Rough figures, taken from calculations and perturbed at random

| Crystal | Symmetry | System | Theory | Remark | Result |
|---|---|---|---|---|---|
| HfO2 | - | P_int, q = +5, polar orthorhombic | approximate r2SCAN | - | migration barrier (along [0 0 1]) 1.96 eV |
| monoclinic ZrO2 | P21/c | silicon replacing a zirconium atom paired with substitutional silicon on the zirconium sublattice | approximate HSE06 | some electrons of Si_Zr–Si_Zr(-2) may be the host's own | binding energy of the pair in charge state -2 0.52 eV |